Output of a DFT surrogate for real and hypothetical materials.

Cu alloyed with Se (T = 650 K) / ML-r2SCAN / segregation free energy at grain boundaries (ΔF_seg) -0.8 eV
Ta alloyed with Br (T = 800 K) / ML-r2SCAN / segregation free energy at grain boundaries (ΔF_seg) -1.5 eV
Bi in Pd at 550 K / ML-r2SCAN / segregation free energy at grain boundaries (ΔF_seg) -0.4 eV
Rh alloyed with Na (T = 550 K) / ML-r2SCAN / segregation free energy at grain boundaries (ΔF_seg) -0.8 eV
Al alloyed with Pt (T = 850 K) / ML-r2SCAN / segregation free energy at grain boundaries (ΔF_seg) -0.6 eV
Rh alloyed with La (T = 400 K) / ML-r2SCAN / segregation free energy at grain boundaries (ΔF_seg) -1.8 eV
Pd alloyed with P (T = 650 K) / ML-r2SCAN / segregation free energy at grain boundaries (ΔF_seg) -1.3 eV
Al alloyed with V (T = 600 K) / ML-r2SCAN / segregation free energy at grain boundaries (ΔF_seg) -0.2 eV
Au alloyed with Ta (T = 450 K) / ML-r2SCAN / segregation free energy at grain boundaries (ΔF_seg) -0.2 eV
H in Ag at 900 K / ML-r2SCAN / segregation free energy at grain boundaries (ΔF_seg) 0.0 eV
Al alloyed with H (T = 550 K) / ML-r2SCAN / segregation free energy at grain boundaries (ΔF_seg) -0.2 eV
Pt alloyed with Zr (T = 550 K) / ML-r2SCAN / segregation free energy at grain boundaries (ΔF_seg) -0.2 eV
Pd alloyed with Si (T = 600 K) / ML-r2SCAN / segregation free energy at grain boundaries (ΔF_seg) -0.9 eV
Pt alloyed with V (T = 550 K) / ML-r2SCAN / segregation free energy at grain boundaries (ΔF_seg) 0.0 eV
Ir alloyed with I (T = 500 K) / ML-r2SCAN / segregation free energy at grain boundaries (ΔF_seg) -1.8 eV
Al alloyed with Mn (T = 500 K) / ML-r2SCAN / segregation free energy at grain boundaries (ΔF_seg) -0.1 eV
Ru alloyed with Tl (T = 550 K) / ML-r2SCAN / segregation free energy at grain boundaries (ΔF_seg) -1.0 eV
Co alloyed with B (T = 900 K) / ML-r2SCAN / segregation free energy at grain boundaries (ΔF_seg) -1.4 eV
B impurity in HCP Co at T = 750 K / ML-r2SCAN / segregation free energy at grain boundaries (ΔF_seg) -1.3 eV
Ag alloyed with F (T = 800 K) / ML-r2SCAN / segregation free energy at grain boundaries (ΔF_seg) -0.6 eV
Br impurity in HCP Co at T = 500 K / ML-r2SCAN / segregation free energy at grain boundaries (ΔF_seg) -1.1 eV
Mo alloyed with Hg (T = 900 K) / ML-r2SCAN / segregation free energy at grain boundaries (ΔF_seg) -1.2 eV
N in Ni at 600 K / ML-r2SCAN / segregation free energy at grain boundaries (ΔF_seg) -0.9 eV
Ti alloyed with P (T = 550 K) / ML-r2SCAN / segregation free energy at grain boundaries (ΔF_seg) -0.7 eV